Estimates for ideal, clean interfaces

At the ML-estimated r2SCAN+rVV10 level, the Sr2TiO4(001)/CuInTe2(001) interface shows an interface separation energy of 0.4 J/m^2.